Machine-learning estimates, not calculations

| Compound | Method | Remark | Interface separation energy [J/m2] |
|---|---|---|---|
| cubic AuZn (110) with a fcc Cu (100) overlayer | ML-r2SCAN+rVV10 | - | 2.99 |
| orthorhombic InOF (011) with a hexagonal Pt2Ge (10-10) overlayer | ML-r2SCAN+rVV10 | this method failed a lab check: work of separation | 1.15 |
| P63/mmc Ti2AlC(0001) on R-3m TlErS2(0001) | ML-r2SCAN+rVV10 | this method failed a lab check: work of separation | 1.39 |
| Pmmn RuB2(001) on Pnma LaFeO3(110) | ML-r2SCAN+rVV10 | this method failed a lab check: work of separation | 2.01 |
| orthorhombic GaO2H (100) with a hexagonal Ru7B3 (10-10) overlayer | ML-r2SCAN+rVV10 | this method failed a lab check: work of separation | 1.27 |
| MgCu2-type YPt2 (110) with a tetragonal CoPt (001) overlayer | ML-r2SCAN+rVV10 | - | 4.03 |
| cubic TiW (110) [bcc (110)] with a tetragonal Ta5Si3 (110) overlayer | ML-r2SCAN+rVV10 | - | 4.89 |
| I4/mmm In(101) on F-43m ZnTe(111)A | ML-r2SCAN+rVV10 | this method failed a lab check: work of separation | 0.51 |
| rhombohedral Bi2Te2Se (0001) with an orthorhombic SiSe2 (100) overlayer | ML-r2SCAN+rVV10 | - | 0.14 |
| cubic InAs (111)A with a fluorite-type PtIn2 (111) overlayer | ML-r2SCAN+rVV10 | this method failed a lab check: work of separation | 1.13 |
| I4/mcm W2B(101) on P63/mcm Ti5Si3(10-11) | ML-r2SCAN+rVV10 | - | 5.22 |
| tetragonal TiAl (001) with a hexagonal Pt2Si3 (0001) overlayer | ML-r2SCAN+rVV10 | - | 4.46 |
| ε-Cu15Si4 (100) with a cubic Mo3Ge (100) overlayer | ML-r2SCAN+rVV10 | - | 3.84 |
| Cmcm ScSi(010) on R-3m CdCN2(01-12) | ML-r2SCAN+rVV10 | this method failed a lab check: work of separation | 1.6 |
| hexagonal WC (10-10) with a cubic VH2 (110) overlayer | ML-r2SCAN+rVV10 | - | 4.32 |
| cuprite Cu2O (111) with a cubic AuZn (100) overlayer | ML-r2SCAN+rVV10 | this method failed a lab check: work of separation | 2.03 |
| oP10-CrB4 (001) with a cubic YH2 (111) overlayer | ML-r2SCAN+rVV10 | - | 2.51 |
| orthorhombic SrZrO3 (010) with a PbFCl-type LaSF (001) overlayer | ML-r2SCAN+rVV10 | - | 1.2 |
| hexagonal ZnO (11-20) with a monoclinic Pb2O3 (100) overlayer | ML-r2SCAN+rVV10 | - | 0.99 |
| tetragonal Hf3Si2 (110) with a hexagonal Nb5N6 (10-12) overlayer | ML-r2SCAN+rVV10 | - | 3.88 |
| Pm-3m TmTl(100) on P63/mmc MoS2(0001) | ML-r2SCAN+rVV10 | this method failed a lab check: work of separation | 1.99 |
| TiAl3-type NbGa3 (112) with a hexagonal LaCu2 (10-11) overlayer | ML-r2SCAN+rVV10 | - | 2.56 |
| cubic ScPtSb (110) with an orthorhombic Ru5Si3 (110) overlayer | ML-r2SCAN+rVV10 | this method failed a lab check: work of separation | 2.78 |
| monoclinic ZnV2O6 (001) with a hexagonal SrPd5 (11-21) overlayer | ML-r2SCAN+rVV10 | this method failed a lab check: work of separation | 1.23 |